iodine in rhodium at 550 K | ML-DFT (r2SCAN) | ΔG_seg at grain boundaries -1.33 eV
Ti3Sn2V(PO4)6 (space group R3) | ML-hybrid DFT (HSE06) | electronic dielectric constant 3.61
orthorhombic TmCrO3 | ML-r2SCAN+U | electron effective mass m* 1.47 m0
melt-quenched amorphous Ga9Si18Te15S58 | ML-r2SCAN+D3 (remark: a learned potential made the glass) | estimated E_gap (excl. tail states) 1.65 eV